# Surrogate-model predictions for real and hypothetical materials (not first-principles results)

Compound  Method  Remark  Total dielectric constant (electronic + ionic)
amorphous Ge55B38P7 oxide  ML-r²SCAN  a learned potential made the glass  4.88